BaPd6Ag6 [Immm] was studied in ML-r2SCAN, where its electrical resistivity at 300 K equals 9.2 micro-ohm cm. the interface between thallium(0001) and calcium tungstate (001) was studied in ML-r²SCAN+rVV10 (remark: this method failed a lab check), where its work of separation equals 0.33 J m-2. Within ML-r²SCAN with HSE06 band edges, the zinc oxide (10-10)–yttrium diboride interface (remark: this method failed a lab check) is found to have a φ_Bn of -0.19 eV. Within ML-r2SCAN, the (001) surface of GeTi2F10 [C2/m] is found to have an ionization potential (IP) of 8.42 eV.